Surrogate-model predictions

Q: What does surrogate HSE give for the C_B–Zr_B pair in hexagonal BN (remark: shallow levels aren't counted)?
A: The double donor level (2+/+) above Ev is 2.41 eV.

Q: What does surrogate HSE give for the Ga_P–Mg_In pair in zinc-blende InP?
A: The binding energy Eb for Ga_P^{0} + Mg_In^{-} ⇌ (Ga_P–Mg_In)^{-} (positive means attraction) is 0.24 eV.

Task: estimate the ML-estimated HSE result for the Cu_i–O_i pair in α-quartz O2Si (remark: shallow levels aren't counted).
Answer: transition level (-/3-) above Ev 7.68 eV

Q: What does ML-HSE give for the Si_Ga–Mn_i pair in wurtzite GaN (remark: shallow levels aren't counted)?
A: The transition level (4+/3+) below Ec is 3.14 eV.

Task: estimate the ML-predicted HSE result for C on O's site next to Te on O's site in rutile SnO2 [P42/mnm].
Answer: binding energy Eb for Fermi level at the conduction band minimum (positive means attraction) 0.85 eV

Q: What does surrogate HSE give for Pt hopping between interstitial positions in zinc-blende GaSb [F-43m, no. 216] (q=0)?
A: The migration barrier is 0.56 eV.

Task: estimate the ML-estimated HSE result for the K_Si–V_Si pair in zinc-blende Si0.5Ge0.5 [F-43m, no. 216] (ordered alloy structure).
Answer: binding energy Eb for Fermi level at the conduction band minimum (positive means attraction) 0.74 eV

Task: estimate the estimated HSE result for Ge on Ga's site next to P on O's site in β-Ga2O3 [C2/m].
Answer: binding energy Eb for Ge_Ga^{+} + P_O^{5+} ⇌ (Ge_Ga–P_O)^{6+} (positive means attraction) -1.51 eV

Task: estimate the estimated r²SCAN result for C hopping between interstitial positions in corundum Al2O3 [R-3c, no. 167] (q=+2).
Answer: migration barrier 2.56 eV

Q: What does ML-predicted HSE give for the Ge_Zn–S_O pair in zincite (OZn)?
A: The binding energy Eb for Ge_Zn^{+} + S_O^{0} ⇌ (Ge_Zn–S_O)^{+} (positive means attraction) is 0.02 eV.

Q: What does surrogate HSE give for the Mo_In–S_O pair in bixbyite In2O3?
A: The binding energy Eb for Mo_In^{3+} + S_O^{2+} ⇌ (Mo_In–S_O)^{5+} (positive means attraction) is -1.63 eV.

Task: estimate the ML-r²SCAN result for diffusion of the Ca_Rh-V_Rh complex in fcc Rh [Fm-3m, no. 225].
Answer: migration barrier 2.02 eV

Q: What does surrogate HSE give for the Ga_S–O_i pair in sphalerite (SZn)?
A: The binding energy Eb for Ga_S^{0} + O_i^{0} ⇌ (Ga_S–O_i)^{0} (positive means attraction) is 1.05 eV.

Q: What does ML-HSE give for the As_O–Lu_La pair in hexagonal La2O3 [P-3m1, no. 164]?
A: The binding energy Eb for As_O^{3+} + Lu_La^{0} ⇌ (As_O–Lu_La)^{3+} (positive means attraction) is 0.69 eV.

Task: estimate the ML-predicted HSE result for the Na_Al–O_As pair in cubic AlAs.
Answer: binding energy Eb for Na_Al^{-} + O_As^{+} ⇌ (Na_Al–O_As)^{0} (positive means attraction) 1.93 eV

Q: What does ML-HSE give for the Al_Mo–Co_i pair in 2H-MoS2?
A: The binding energy Eb for Al_Mo^{-} + Co_i^{+} ⇌ (Al_Mo–Co_i)^{0} (positive means attraction) is 0.76 eV.